Estimated by a model fitted to DFT

Formula; Symmetry; Case; Theory; Remark; Result
beta-Ga2O3; C2/m, No. 12; Cu_i-N_i associate; surrogate HSE06; shallow levels aren't counted; ε(0/+) − Ev 2.41 eV
HfSiO4; I41/amd; Cu on Hf's site next to Ta on Hf's site; surrogate HSE06; -; pair binding energy (positive = bound) for (Cu_Hf-Ta_Hf)^{×} formed from Cu_Hf′ + Ta_Hf^{•} 0.53 eV
4H-SiC; -; Ga_C-Sc_Si associate; ML-estimated HSE06; shallow levels aren't counted; ε(2-/-) − Ev 2.27 eV
monoclinic HfO2; -; Be_Hf-Mg_Hf associate; estimated HSE06; -; pair binding energy (positive = bound) for neutral pair from neutral constituents 1.46 eV
hexagonal GaN; -; Cl_N-Va_N associate; ML-predicted HSE06; -; pair binding energy (positive = bound) for (Cl_N-Va_N)^{•} formed from Cl_N^{×} + Va_N^{•} 1.31 eV
zinc-blende SiGe; -; Bi_Ge-Pt_Si associate, chemically ordered alloy; ML-estimated HSE06; -; pair binding energy (positive = bound) for (Bi_Ge-Pt_Si)′ formed from Bi_Ge^{•} + Pt_Si′′ 0.91 eV
wurtzite BeO; P63mc, No. 186; La_Be-Cr_i associate; ML-estimated HSE06; -; pair binding energy (positive = bound) for neutral pair from neutral constituents 2.16 eV
AlAs; F-43m, No. 216; diffusion of interstitial Pd, zinc-blende, charge state 0; estimated r2SCAN; -; migration barrier 0.44 eV